formula; functional; ρ_mass [g/cm3]
Mg0.52Ge0.48O1.151N0.219 glass; an ML model of a learned potential; 3.5
67SrO–26.6SiO2–6.4Y2O3 glass (mol%); an ML model of a learned potential; 4.1
Si0.51Al0.36Sr0.13O1.029N0.441 glass; an ML model of a learned potential; 3.0
Sb20Ge12As4Se64 glass; an ML model of a learned potential; 4.6
35.1Ta2O5–35.1MgO–29.7TiO2 glass (mol%); an ML model of a learned potential; 5.8
amorphous Si65Ti21Ta14 oxynitride with 34% N; an ML model of a learned potential; 3.7
amorphous Ge16As9S37Te38; an ML model of a learned potential; 4.1
amorphous Sb42Al38Ta20 oxynitride with 21% N; an ML model of a learned potential; 5.2
Ga18As7Te44S31 glass; an ML model of a learned potential; 4.6
Si0.57Al0.38Hf0.05O1.122N0.458 glass; an ML model of a learned potential; 3.0
81SiO2–13.1Al2O3–6Ta2O5 glass (mol%); an ML model of a learned potential; 2.8
amorphous Mg56Se44 oxynitride with 24% N; an ML model of a learned potential; 3.6